Surrogate-model predictions

compound  symmetry  system  functional  result
diamond cubic Si  Fd-3m  Ag on Si's site next to S on Si's site  ML-estimated HSE06  Eb ((Ag_{Si}–S_{Si})¹⁻ from Ag_{Si}¹⁻ + S_{Si}⁰, positive means attraction) 2.27 eV
MgO  Fm-3m  N on O's site next to Re on Mg's site  ML-estimated HSE06  Eb ((N_{O}–Re_{Mg})⁰ from N_{O}¹⁻ + Re_{Mg}¹⁺, positive means attraction) 1.43 eV
wurtzite GaN  P6₃mc  vacancy on the nitrogen sublattice adjacent to lanthanum replacing gallium  estimated HSE06  Eb (EF at the CBM, positive means attraction) 1.39 eV
zinc-blende InP  F4̄3m  silicon replacing indium adjacent to arsenic replacing indium  ML-HSE06  Eb ((As_{In}–Si_{In})²⁺ from As_{In}¹⁺ + Si_{In}¹⁺, positive means attraction) -0.18 eV